{"compound": "LaCrS3", "space_group": "Cmcm, #63", "system": "V_S center", "method": "ML-DD-RSH-CAM", "remark": "further charges may be stable", "(0/+) defect level above the top of the valence band [eV]": 0.96}
{"compound": "Cu2GaBS4", "space_group": "I-4, #82", "system": "Hf_Cu center", "method": "ML-DD-RSH-CAM", "remark": "further charges may be stable", "(−/0) defect level above the top of the valence band [eV]": 2.88}
{"compound": "face-centered cubic Pt(111)/orthorhombic BaPdS2(110) Schottky contact", "method": "ML-r²SCAN+rVV10 with HSE06 band edges", "remark": "this method failed a lab check", "Schottky barrier height for electrons [eV]": 0.18}
{"compound": "MgAl11Si13Sb13", "space_group": "C2/m, #12", "method": "ML-r²SCAN and r²SCAN+rVV10", "static dielectric constant": 12.9}